# Estimates from a network trained on simulations for possibly hypothetical materials

With ML-HSE06 + SOC, we obtain for cadmium selenide/In0.25Al0.5625Ga0.1875As0.75P0.25 on a (001) GaAs substrate an estimated band gap of CdSe of 1.23 eV.